Estimates for ideal, clean interfaces

Formula; Method; Remark; W_sep [J m-2]
NaCl-type NdN(100) on an orthorhombic Gd3GaO6(110) substrate; surrogate r2SCAN+rVV10; -; 1.39
anti-ThCr2Si2-type Gd2BiO2(101) on a 3C-Ag(110) substrate; surrogate r2SCAN+rVV10; -; 1.16
orthorhombic MoP2(010) on a tetragonal Fe2B(101) substrate; surrogate r2SCAN+rVV10; -; 3.03
C2/c LuNbO4(010) on I-43d Sc4C3(100); surrogate r2SCAN+rVV10; -; 1.84
rhombohedral RbSmS2(0001) on a 4H-CdBr2(0001) [4H polytype] substrate; surrogate r2SCAN+rVV10; -; 0.23
Sr-terminated SrSnO3(010) (orthorhombic perovskite structure) with a Li(110) overlayer; surrogate r2SCAN+rVV10; this method failed a lab check: a work of adhesion's change between two substrates; 1.09
ThO2(111) (fluorite structure) with a Ce(111) overlayer; surrogate r2SCAN+rVV10; this method failed a lab check: a work of adhesion's change between two substrates; 1.3
orthorhombic VB(010) on a tetragonal HgCdTe2(001) [zincblende (100)] substrate; surrogate r2SCAN+rVV10; this method failed a lab check: work of separation; 2.26
trigonal MgCl2(0001) on a cubic SrCl2(111) substrate; surrogate r2SCAN+rVV10; -; 0.17
Pm-3m FeNi3(111) on F-43m InP(111)B; surrogate r2SCAN+rVV10; this method failed a lab check: work of separation; 2.76
cuprite Cu2O(110) on an orthorhombic Gd3NbO7(100) substrate; surrogate r2SCAN+rVV10; -; 2.15
hexagonal CaP(10-10) on a tetragonal CuGaS2(101) substrate; surrogate r2SCAN+rVV10; -; 1.1
orthorhombic LaBO3(100) on a β-TeO3(0001) substrate; surrogate r2SCAN+rVV10; -; 1.58
P42/mnm TaO2(100) on Fddd TiSi2(010); surrogate r2SCAN+rVV10; -; 1.66
Pm-3n Mo3Si(100) on Pm-3m YPd3(111); surrogate r2SCAN+rVV10; -; 3.38
P-6m2 NbN(10-10) on Pa-3 RuSe2(100); surrogate r2SCAN+rVV10; this method failed a lab check: work of separation; 0.8
SiO2(001) (I-42d) on a cubic SrS(100) substrate; surrogate r2SCAN+rVV10; -; 1.22
F-43m BeTe(111)A on Fm-3m Mg2Sn(111); surrogate r2SCAN+rVV10; -; 0.78
hexagonal Ti2AlC(0001) on a hexagonal Nb3Te4(10-10) substrate; surrogate r2SCAN+rVV10; -; 2.43
face-centered cubic Al(111) on a B1 HoS(100) substrate; surrogate r2SCAN+rVV10; -; 1.23
hexagonal close-packed Os(0001) on a tetragonal Ni2B(101) substrate; surrogate r2SCAN+rVV10; -; 5.2
NaCl-type GdSb(100) on a hexagonal MoTe2(0001) substrate; surrogate r2SCAN+rVV10; this method failed a lab check: work of separation; 0.72
Si3N4(0001) (β-silicon nitride structure) with a Cr(110) overlayer; surrogate r2SCAN+rVV10; this method failed its lab check; 3.29
Pmc21 ScAlN2(100) [wurtzite (11-20)] on 4H SiC(10-10); surrogate r2SCAN+rVV10; -; 2.54